Estimates from a network trained on simulations for materials that may not exist:

Crystal; Space group; Method; Static εr
MgWO2; P6_3/mmc; ML-r2SCAN+U and HSE06; 14
TiW2O7; P21/c; ML-r²SCAN; 48